Estimated by a model fitted to DFT

## hexagonal Ti<sub>2</sub>AlC (0001) on cubic Co<sub>2</sub>MnGa (100)
ML-estimated r2SCAN+rVV10 results
work of separation per unit area: 5 J/m2

## trigonal Ti<sub>6</sub>O (10-10) on cubic Laves phase MgCu<sub>2</sub> (100)
ML-estimated r2SCAN+rVV10 results
work of separation per unit area: 3.63 J/m2

## cubic AcH<sub>2</sub> (111) on rhombohedral Pt<sub>3</sub>Te<sub>4</sub> (0001)
ML-estimated r2SCAN+rVV10 results
work of separation per unit area: 1.79 J/m2

## rhombohedral KLaTe<sub>2</sub> (01-12) on tetragonal Sr<sub>4</sub>P<sub>2</sub>O (101)
ML-estimated r2SCAN+rVV10 results
work of separation per unit area: 0.65 J/m2

## tetragonal Y<sub>2</sub>BiO<sub>2</sub> (001) on cubic Laves phase YRh<sub>2</sub> (100)
ML-estimated r2SCAN+rVV10 results
work of separation per unit area: 2.81 J/m2

## Zr (0001) deposited on rock salt-structured NaCl (001)
ML-estimated r2SCAN+rVV10 results
remark: this method failed a lab check: a work of adhesion's change between two substrates
interface separation energy: 0.64 J/m2

## body-centered cubic Li (100) on tetragonal ThOS (001)
ML-estimated r2SCAN+rVV10 results
remark: this method failed a lab check: work of separation
work of separation per unit area: 1.01 J/m2

## cubic RuAl (111) on delafossite PtCoO<sub>2</sub> (0001)
ML-estimated r2SCAN+rVV10 results
work of separation per unit area: 5.73 J/m2

## body-centered cubic K (110) on loellingite FeAs<sub>2</sub> (010)
ML-estimated r2SCAN+rVV10 results
remark: this method failed a lab check: work of separation
work of separation per unit area: 1.07 J/m2

## hexagonal Pt<sub>2</sub>Si<sub>3</sub> (0001) on hexagonal Tc (10-10)
ML-estimated r2SCAN+rVV10 results
work of separation per unit area: 3.78 J/m2

## TiAl3-type NbGa<sub>3</sub> (101) on face-centered cubic Ag (110)
ML-estimated r2SCAN+rVV10 results
work of separation per unit area: 2.13 J/m2

## trigonal Sc<sub>2</sub>C (0001) on delafossite PtCoO<sub>2</sub> (11-20)
ML-estimated r2SCAN+rVV10 results
work of separation per unit area: 4.32 J/m2

## hexagonal TiB<sub>2</sub> (10-12) on hexagonal Ru<sub>2</sub>B<sub>3</sub> (10-10)
ML-estimated r2SCAN+rVV10 results
work of separation per unit area: 4.89 J/m2

## cubic LaPd<sub>3</sub> (110) on hexagonal C (0001)
ML-estimated r2SCAN+rVV10 results
work of separation per unit area: 0.75 J/m2

## cubic MnS (100) on tetragonal Ca<sub>4</sub>As<sub>2</sub>O (001)
ML-estimated r2SCAN+rVV10 results
work of separation per unit area: 0.71 J/m2

## monoclinic ZrTe<sub>3</sub> (001) on tetragonal Cs<sub>2</sub>HgO<sub>2</sub> (001)
ML-estimated r2SCAN+rVV10 results
remark: this method failed a lab check: work of separation
work of separation per unit area: 0.3 J/m2

## Im-3m V(100) on P63/mmc PtSn(10-10)
ML-estimated r2SCAN+rVV10 results
work of separation per unit area: 3.31 J/m2

## D0a Cu<sub>3</sub>Al (001) on rhombohedral PtTe (0001)
ML-estimated r2SCAN+rVV10 results
work of separation per unit area: 1.21 J/m2

## tetragonal Cr<sub>5</sub>B<sub>3</sub> (101) on monoclinic Pd<sub>7</sub>Se<sub>2</sub> (10-1)
ML-estimated r2SCAN+rVV10 results
work of separation per unit area: 4.13 J/m2

## cubic TaC (100) on cubic Laves phase NdMg<sub>2</sub> (100)
ML-estimated r2SCAN+rVV10 results
work of separation per unit area: 2.08 J/m2

## tetragonal Ta<sub>2</sub>Ni (101) on hexagonal Ru (10-11)
ML-estimated r2SCAN+rVV10 results
work of separation per unit area: 6.01 J/m2

## Pmmn CuTe(001) on P63/mmc NiAs(10-10)
ML-estimated r2SCAN+rVV10 results
work of separation per unit area: 0.38 J/m2

## I4/mmm Gd2BiO2(001) on Pnnm In4Se3(010)
ML-estimated r2SCAN+rVV10 results
remark: this method failed a lab check: work of separation
work of separation per unit area: 1.3 J/m2

## cubic GaP (100) on orthorhombic SiS<sub>2</sub> (010)
ML-estimated r2SCAN+rVV10 results
work of separation per unit area: 0.31 J/m2